Properties predicted by machine learning for known or invented materials (not first-principles results)

| formula | space group | theory | vibrational free energy (600 K) [meV/atom] |
|---|---|---|---|
| triclinic Mg2RhC3N6O3 | P-1, no. 2 | ML-r²SCAN | 15 |